Mg3Zn5O8 [C2221], at 300 K
functional: ML-r²SCAN+U
κ<sub>L</sub> along c: 24 W/(m K)

CaMnGaSn [Cmc2<sub>1</sub>, orthorhombic]
functional: ML-DFT (r2SCAN)
Debye temperature θ<sub>D</sub>: 299 K

interface between Tl(0001) and LiNbO<sub>3</sub>(11−20)
functional: ML-r²SCAN+rVV10
interfacial spacing d: 2.5 Å

Cu<sub>2</sub>ZnSiS<sub>2</sub>Se<sub>2</sub> [C2, monoclinic], at a temperature of 300 K
functional: ML-DFT (r2SCAN)
percentage contribution of four-phonon processes to the scattering of heat-carrying phonons: 12

SrNi(SO<sub>4</sub>)<sub>2</sub> [C2/m, monoclinic]
functional: ML-r²SCAN+U shifted to the HSE06 gap
birefringence in the long-wavelength limit: 0.023

La<sub>2</sub>Rh<sub>4</sub>FeIn<sub>3</sub> [P-4m2, tetragonal]
functional: ML-DFT (r2SCAN)
633 nm reflectance: 55 %

Li<sub>2</sub>Sn<sub>2</sub>Se<sub>3</sub> [C2/m, monoclinic]
functional: ML-r²SCAN and HSE06
R (below E<sub>g</sub>): 0.27

Al2S3 [I41/amd], Si on Al's site, in the growth that favours it most
functional: ML-r²SCAN with HSE06 band edges
remark: further charges may be stable
formation energy E<sub>f</sub> of the defect with charge 0 for a Fermi level at the top of the valence band: 1.4 eV

GaAs0.1875Sb0.8125/In0.25Al0.75As0.75Sb0.25 on InAs(001)
functional: ML-HSE06 + spin-orbit coupling
predicted E<sub>g</sub>(GaAs<sub>0.1875</sub>Sb<sub>0.8125</sub>): 0.43 eV

HfTiNi<sub>2</sub>B<sub>4</sub>O<sub>12</sub> [R-3, rhombohedral]
functional: ML-r²SCAN+U
VB1–VB2 splitting in the spin channel of the VBM: 0.02 eV

SnC4N3H5Cl2 [P21/m]
functional: ML-r²SCAN+rVV10
energy distance from the lowest conduction band to the next: 0.1 eV

SrMg3Mn4O12 [Pmc21]
functional: ML-DFT (r2SCAN)
largest atomic magnetic moment: 2.5 μB

BeGeSbP [Cc]
functional: ML-DFT (r2SCAN)
vibrational contribution to the free energy at 50 K: 51 meV atom⁻¹

Cs<sub>6</sub>TlGaSb<sub>4</sub> [I222, orthorhombic], at a temperature of 300 K
functional: ML-DFT (r2SCAN)
lattice thermal conductivity including grain-boundary scattering (100 nm grains): 0.33 W/(m K)

Ti<sub>6</sub>CoAs<sub>2</sub> [P-62m, hexagonal]
functional: ML-DFT (r2SCAN)
absorption cross section per particle volume (C<sub>abs</sub>/V) for a small sphere immersed in water, 400 to 700 nm: 13 μm²/μm³

Gd<sub>3</sub>Cu<sub>3</sub>Sb<sub>4</sub> (310) surface [I-43d, cubic]
functional: ML-DFT (r2SCAN)
predicted surface band gap: 0.1 eV